ML-r2SCAN meta-GGA gives InGaAs$_2$(110) contacted by WB$_2$ an interfacial energy σ of 1.80 J/m^2.
ML-r2SCAN meta-GGA gives c-BN(110) contacted by Tl an interfacial energy σ of 3.49 J/m^2.
ML-r2SCAN meta-GGA gives HfSi2 on N-terminated diamond(111) an interfacial energy σ of 3.90 J/m^2.
ML-r2SCAN meta-GGA predicts that AlSb(110) contacted by Os has an interfacial energy σ of 1.51 J/m^2.
ML-r2SCAN meta-GGA gives HfRh3 on ZnO(000-1) an interfacial energy σ of -0.70 J/m^2.
ML-r2SCAN meta-GGA predicts that Cd$_2$SeTe(110) contacted by VPd$_2$ has an interfacial energy σ of 0.62 J/m^2.
ML-r2SCAN meta-GGA predicts that SiGe(100) contacted by TaV$_2$ has an interfacial energy σ of 0.25 J/m^2.
ML-r2SCAN meta-GGA predicts that CdSe(0001) contacted by TiGa$_3$ has an interfacial energy σ of 0.68 J/m^2.
ML-r2SCAN meta-GGA predicts that CdSe(000$\bar{1}$) contacted by MoNi$_4$ has an interfacial energy σ of 1.05 J/m^2.
ML-r2SCAN meta-GGA predicts that β-Ga$_2$O$_3$($\bar{2}$01) contacted by Mg has an interfacial energy σ of -5.57 J/m^2.
ML-r2SCAN meta-GGA gives 6H-SiC(0001) contacted by MoB an interfacial energy σ of 2.44 J/m^2.
ML-r2SCAN meta-GGA predicts that AlGaAs$_2$(001) contacted by Zr$_2$Si has an interfacial energy σ of 0.25 J/m^2.
ML-r2SCAN meta-GGA predicts that 4H-SiC(0001) contacted by TiOs has an interfacial energy σ of 2.53 J/m^2.
ML-r2SCAN meta-GGA predicts that CdTe(001) contacted by Li has an interfacial energy σ of -3.35 J/m^2.
ML-r2SCAN meta-GGA gives WGe2 on Si(001), with segregated Hf an interfacial energy σ of 0.89 J/m^2.
ML-r2SCAN meta-GGA gives CdZnTe$_2$(001) contacted by TiGa$_3$ an interfacial energy σ of 0.92 J/m^2.
ML-r2SCAN meta-GGA gives Si(111) contacted by Nb$_3$Te$_4$, with segregated Be an interfacial energy σ of 0.76 J/m^2.
ML-r2SCAN meta-GGA gives IrSi on Ge(001) an interfacial energy σ of 1.21 J/m^2.
ML-r2SCAN meta-GGA predicts that CdZnTe$_2$(001) contacted by CoSi has an interfacial energy σ of 1.83 J/m^2.
ML-r2SCAN meta-GGA predicts that AlN(0001) contacted by YPt$_3$ has an interfacial energy σ of 1.60 J/m^2.
ML-r2SCAN meta-GGA predicts that Ge(110) contacted by Yb has an interfacial energy σ of -1.87 J/m^2.
ML-r2SCAN meta-GGA predicts that Si(100) contacted by TiP, with segregated Hf has an interfacial energy σ of 1.19 J/m^2.
ML-r2SCAN meta-GGA predicts that GaN(0001) contacted by Ti$_2$AlN has an interfacial energy σ of -2.02 J/m^2.
ML-r2SCAN meta-GGA gives AlGaN$_2$(000$\bar{1}$) contacted by Mo an interfacial energy σ of 1.45 J/m^2.
ML-r2SCAN meta-GGA predicts that ErPt2 on H-terminated diamond(111) has an interfacial energy σ of 0.30 J/m^2.
ML-r2SCAN meta-GGA predicts that Ga$_2$AsP(110) contacted by ZrTe$_3$ has an interfacial energy σ of 0.63 J/m^2.
ML-r2SCAN meta-GGA predicts that 4H-SiC(0001) contacted by Hf$_4$CuSi$_4$ has an interfacial energy σ of 1.75 J/m^2.
ML-r2SCAN meta-GGA predicts that 6H-SiC(000$\bar{1}$) contacted by PtAl$_2$ has an interfacial energy σ of 1.87 J/m^2.
ML-r2SCAN meta-GGA predicts that TaPd3 on β-Ga2O3(001) has an interfacial energy σ of 1.16 J/m^2.
ML-r2SCAN meta-GGA predicts that InP(100) contacted by YCu$_5$ has an interfacial energy σ of -0.13 J/m^2.
ML-r2SCAN meta-GGA predicts that ZnO(000$\bar{1}$) contacted by Y has an interfacial energy σ of -7.10 J/m^2.
ML-r2SCAN meta-GGA predicts that 4H-SiC(000$\bar{1}$) contacted by ScRh$_3$ has an interfacial energy σ of 0.48 J/m^2.